Surrogate-model predictions

According to ML-estimated r²SCAN+rVV10, P4₂/mnm Bi₂MgO₆(110) covered by Pm-3m ThTe(110) (remark: this method failed a lab check: work of separation) has a work of separation per unit area of 7.13 J/m².
At the ML-estimated r²SCAN+rVV10 level, Cmcm CaSO₄(010) covered by P4/mmm K₂PdCl₄(001) shows a work of separation per unit area of 0.23 J/m².
According to ML-estimated r²SCAN+rVV10, Fd-3m Lu₂Ti₂O₇(110) covered by Pm-3m NdZn(110) (remark: this method failed a lab check: work of separation) has a work of separation per unit area of 1.34 J/m².
According to ML-estimated r²SCAN+rVV10, P-6m2 GaSe(0001) covered by Pm-3m YB₆(111) (remark: this method failed a lab check: work of separation) has a work of separation per unit area of 0.3 J/m².
According to ML-estimated r²SCAN+rVV10, P4/mmm FeNi(101) covered by I4/mcm Ta₂Si(211) has a work of separation per unit area of 4.23 J/m².
According to ML-estimated r²SCAN+rVV10, Pm-3m TiRe(111) covered by Fm-3m Al(111) has a work of separation per unit area of 4.5 J/m².
At the ML-estimated r²SCAN+rVV10 level, Pbcn V2C(110) on P63/mmc Ru(0001) shows a work of separation per unit area of 5.4 J/m².
At the ML-estimated r²SCAN+rVV10 level, N-terminated δ-MoN-structured MoN(11−20) covered by Rh(001) (remark: this method has passed no lab check, and failed one on pairs that react) shows an interface separation energy of 2.82 J/m².